Estimates, from a fitted model

# ML-estimated band gap energy [electron-volts]; ML-estimated average atomic volume [Å³]
Ca2NdAsO6 = 4.53 13.28
AgBi5S8 = 0.81 25.0
SrLiSbSe3 = 1.58 26.2
Si2S5 = 3.33 24.6
Sr2Ta2O6.65S0.35 = 3.48 14.16
PrAg3SO6 = 2.85 14.49
Rb0.03K1.97Hg3Sn2S8 = 2.44 27.2
Bi1.8Sb0.2Se3 [R-3m] = 0.37 28.2